Estimated by a model fitted to DFT

Crystal; Space group; System; Theory; Result
SiC; P63mc; +2 state of vacancy-mediated Cr_C (V_C partner), 4H; ML-r2SCAN; migration barrier 5.37 eV
GaAs; F-43m; O migration by the interstitial mechanism, zinc-blende, charge 0; surrogate r2SCAN; migration barrier 1.9 eV
ZnS; F-43m; +1 state of Li on interstitial sites, zinc-blende; ML-r2SCAN; energy barrier for diffusion (excluding formation) 0.59 eV
ZrO2; P42/nmc; K_int carrying total charge +1, tetragonal; estimated r2SCAN; activation energy for migration 1.42 eV
zinc-blende ZnTe; -; interstitially diffusing In in the +3 charge state; ML-estimated r2SCAN; diffusion barrier 1.17 eV
HfSiO4; I41/amd; Ar migration by the interstitial mechanism, zircon-type, charge 0; estimated r2SCAN; activation energy for migration 0.15 eV
GeO2; -; +1 state of P_i, rutile; surrogate r2SCAN; long-range migration barrier 1.49 eV
orthorhombic Si2N2O; -; interstitially diffusing Be carrying total charge 0; estimated HSE06; activation energy for migration 1.2 eV
Al2O3; C2/m; interstitial Mo diffusion, θ-phase, charge 0; ML-predicted r2SCAN; migration barrier 0.56 eV
bulk 2H-MoS2; -; Sb_int [+1]; ML-HSE06; migration barrier 0.92 eV
SnO2; -; Co_int, q = 0, rutile; ML-HSE06; diffusion barrier 0.24 eV
wurtzite GaN; -; interstitially diffusing Sc carrying total charge +3; ML-HSE06; rate-limiting migration barrier 1.73 eV